Surrogate-model predictions

According to ML-estimated DFT-r2SCAN, diffusion of interstitial P in silicon carbide [P6₃mc] (4H, charge state +5) has a migration barrier of 2.71 eV. At the ML-DFT-HSE06 level, an In-for-Hf substitution complexed with a Li-for-Hf substitution (In_Hf–Li_Hf) in monoclinic hafnia (remark: shallow levels aren't counted) shows a transition level above valence band (0/-1) of 1.02 eV.